Compound & Symmetry & Functional & Result \\
\hline
ThCu2Ge2 & No. 12 & ML-r²SCAN & current spin polarization 6 % \\
Rb2SnBr2Cl2 & No. 139 & ML-r²SCAN+rVV10 shifted to the HSE06 gap & predicted E_onset − Eg 0.000 eV \\
Sc15Ga3Cu8SiBi6 & P4/mbm & ML-r²SCAN & lowest plasmon energy 14.3 eV \\
AlRu3Ge2 & No. 191 & ML-r²SCAN & elastic modulus 209 GPa \\